Calculated results with some random noise added

approximate r2SCAN gives the oxygen–vacancy pair moving on the nitrogen sublattice in wurtzite aluminum nitride (charge state +2) (remark: The guest and the vacancy have formal charges of one sign, so they may repel, and be kept together only by the definition) a migration barrier (within the (0 0 1) plane) of 4.69 eV. approximate r2SCAN predicts that the tin–vacancy pair moving on the germanium sublattice in diamond-cubic germanium (charge state -1, unpaired electrons: 1) (remark: At the lowest form or the saddle a carrier is only weakly bound, and spreads over much of the supercell; The program warned of excitonic_instability at the lowest form or on the highest hop, so an electronic state may not be the lowest) has a migration barrier (in all three dimensions) of 0.58 eV. approximate r2SCAN predicts that Fᵢ diffusion in bixbyite yttria (charge state -1) has a migration barrier (in all three dimensions) of 1.53 eV. approximate r2SCAN predicts that Ni migration by the interstitial mechanism in Y3Al5O12 in Ia-3d (garnet, charge 0) has a migration barrier (in all three dimensions) of 0.67 eV. approximate r2SCAN gives the gallium–vacancy pair moving on the boron sublattice in zinc-blende boron arsenide (charge state -3) (remark: The r2SCAN search in 216 sites also met a path whose top is at only about 3.4 eV) a migration barrier (in all three dimensions) of 3.53 eV. approximate HSE06 gives Siᵢ diffusion in zinc-blende ZnS (charge state 0) (remark: At the highest saddle the closed shell isn't the lowest electronic state) a migration barrier (in all three dimensions) of 1.16 eV. approximate r2SCAN predicts that the gallium–vacancy pair moving on the aluminum sublattice in corundum aluminum oxide (charge state -3) has a migration barrier (in all three dimensions) of 1.8 eV. approximate r2SCAN predicts that Bᵢ diffusion in rock-salt titanium monocarbide has a migration barrier (in all three dimensions) of 0.76 eV.